Calculated results with some random noise added

m-ZrO2, Sc on the Zr sublattice next to substitutional Sc on the Zr site
functional: approximate HSE06
binding energy (attraction positive) for Sc_Zr(-1) + Sc_Zr(-1) → Sc_Zr–Sc_Zr(-2): -0.44 eV

rutile GeO2, V_O-H_i complex
functional: approximate HSE06
equilibrium binding energy at the valence band's top: -0.44 eV

4H-SiC, Sc substituting for Si directly beside the B_Si substitutional defect
functional: approximate HSE06
binding energy (positive if they attract) (B_Si(-1) + Sc_Si(0) → B_Si–Sc_Si(-1)): 0.57 eV

α-Al2O3, one H atom in an interstitial position with the Ca_Al substitutional defect as its nearest neighbour
functional: approximate HSE06
binding energy evaluated at the valence band's top: -0.09 eV

monoclinic HfO2, silicon replacing a hafnium atom next to an extra, interstitial fluorine atom
functional: approximate HSE06
remark: Si_Hf–F_i can rearrange into a lower defect; F_i can rearrange into a lower defect
binding energy (positive if they attract) (Si_Hf(0) + F_i(-1) → Si_Hf–F_i(-1)): 1.06 eV

rock-salt MgO, 1NN complex of one N atom in place of a host O atom with the N-on-O substitution
functional: approximate HSE06
binding energy of the pair in charge state +3: 3.99 eV

zinc-blende InP, nearest-neighbour configuration of a single Be atom replacing In and Zn occupying one In site
functional: approximate HSE06
remark: the host may rearrange around Be_In–Zn_In(0)
fixed-charge binding energy for Be_In(-1) + Zn_In(-1) + 2 h⁺ → Be_In–Zn_In(0): 0.59 eV

cubic Y2O3, complex of F replacing an O atom and a V_Y vacancy
functional: approximate HSE06
binding energy (positive if they attract) (Fermi level at the conduction band's bottom): 0.21 eV